Approximate values: calculated results with some random noise added.

With the approximate r2SCAN meta-GGA functional, the energy of vacancy formation for Mo-vacancy-assisted migration of Mo-site Au in Mo (molybdenum) (#229, bcc) works out to 3.29 eV.
Density functional theory with approximate r2SCAN (Ansatz, on a learned potential's structure, mesh ang: 32) puts the segregation energy per point defect for the Mo Σ13(320) GB with the atoms at its large-volume site and its small-volume site removed at -2.1 eV.
With approximate r2SCAN+rVV10, the unrelaxed W_sep for monolayer HfS2 on Ti(10-11) (remark: the sheet didn't stay whole) is 3.32 J/m^2.
We report the approximate r2SCAN+rVV10 with HSE06 band edges valence band offset of InSe with respect to SiO2 for a film of InSe (0001) [P-6m2] on SiO2 (001) [P41212] as 3.43 eV.
The short answer is that the approximate HSE06 hybrid DFT migration barrier Em in the [0 1 0] direction for F diffusing interstitially in ZrSiO4 (zirconium orthosilicate) (#141, zircon-type, q=+1) (remark: At the highest saddle the closed shell isn't the lowest electronic state) is 2.7 eV.
Based on approximate r2SCAN meta-GGA, the Em (3D) for Si migration by the vacancy mechanism in TaC (Fm-3m, rock-salt, on Ta's site, paired with a vacancy of Ta) (remark: The lowest form has the vacancy as far from the guest as the definition allows, so they may repel, and be kept together only by the definition) is estimated at 4.24 eV.
The value we adopt for the approximate r2SCAN meta-GGA strongest segregation energy of zinc in palladium at 900 K is -0.30 eV.
The approximate HSE06 hybrid DFT functional places the Ec − ε(0/1−) for Se-site O adjacent to a W vacancy in 2H-tungsten diselenide at about 0.74 eV.
Approximate r2SCAN with HSE06 band edges | TaB2 deposited on InAs (001) (remark: this method failed a lab check: a barrier's change between two contacts on one III–V crystal; this method failed a lab check: a barrier's change between two nitrides or other such compounds on Si or Ge) | φBn | -0.09 eV
